compound  symmetry  functional  remark  result
Ga<sub>3</sub>Nb electrode on a-Al<sub>2</sub>O<sub>3</sub>  -  ML-DFT-r2SCAN  a learned potential made the glass  unrelaxed work of adhesion 0.68 J m⁻²
In0.75Al0.25As0.1875P0.8125/In0.5Al0.5As on InAs0.5P0.5(001)  -  ML-HSE06+SOC  this method failed a lab check  valence band offset (first layer relative to the second layer) -0.12 eV
Tl(0001) on Si2N2O(010) (sinoite structure)  -  ML-r2SCAN+rVV10  this method failed a lab check  interface separation energy 0.92 J m⁻²
Mg<sub>12</sub>AsTe<sub>10</sub>Br  P-42m, no. 111  ML-r2SCAN+rVV10  -  hole effective mass 1.24 m₀